Estimated by a model fitted to DFT

I41md NbAs(101) on Fm-3m Ir(110) was studied in ML-predicted r2SCAN+rVV10, where its work of separation equals 4.3 J/m2.

Within ML-predicted r2SCAN+rVV10, Au (111)/rock salt-structured BaO (110) (remark: this method failed a lab check: a work of adhesion's change between two substrates) is found to have a work of separation of 0.9 J/m2.

Within ML-predicted r2SCAN+rVV10, Pm-3m LaCd(110) on I4/mmm VNi3(101) is found to have a work of separation of 3.5 J/m2.

Within ML-predicted r2SCAN+rVV10, Fd-3m HfW2(100) on P4/nmm SnO(001) (remark: this method failed a lab check: work of separation) is found to have a work of separation of 2.3 J/m2.

Zr (0001)/spinel-structured ZnAl₂O₄ (001) was studied in ML-predicted r2SCAN+rVV10 (remark: this method failed a lab check: a work of adhesion's change between two substrates), where its work of separation equals 2 J/m2.

Within ML-predicted r2SCAN+rVV10, Cmcm CaTi2O4(001) on Pca21 ZrO2(100) (remark: this method failed a lab check: work of separation) is found to have a work of separation of 1.5 J/m2.

Within ML-predicted r2SCAN+rVV10, V (110)/CrB-structured TaB (111) (remark: this method has passed no lab check, and failed one on pairs that react) is found to have a work of separation of 5.2 J/m2.

Im-3m W(100) on Pm-3m Ca3SnO(100) was studied in ML-predicted r2SCAN+rVV10 (remark: this method failed a lab check: work of separation), where its work of separation equals 1.5 J/m2.

Within ML-predicted r2SCAN+rVV10, the α-Pt₂Si (100)/cubic Nb₃Al₂C (110) interface is found to have a work of separation of 3.7 J/m2.

Within ML-predicted r2SCAN+rVV10, Ce (111)/lithiophosphate-structured Li₃PO₄ (110) (remark: this method failed a lab check: a work of adhesion's change between two substrates) is found to have a work of separation of 0.9 J/m2.

C2/c Pd5B2(100) on Im-3m W(110) was studied in ML-predicted r2SCAN+rVV10, where its work of separation equals 4.5 J/m2.

Fd-3m LaNi2(110) on P63/mcm Ta5N6(10-10) was studied in ML-predicted r2SCAN+rVV10, where its work of separation equals 3.3 J/m2.

Within ML-predicted r2SCAN+rVV10, Fm-3m PrH2(111) on P2/c LuTaO4(010) (remark: this method failed a lab check: work of separation) is found to have a work of separation of 1 J/m2.

the fcc Rh (111)/C15 ZrW₂ (110) interface was studied in ML-predicted r2SCAN+rVV10, where its work of separation equals 5.6 J/m2.

Within ML-predicted r2SCAN+rVV10, Pnma Ir2Si(010) on Fm-3m Ni(100) is found to have a work of separation of 4.5 J/m2.

Re(0001) on Al-ended Nb2AlC(0001) (211 MAX structure) was studied in ML-predicted r2SCAN+rVV10 (remark: this method has passed no lab check, and failed one on pairs that react), where its work of separation equals 4.4 J/m2.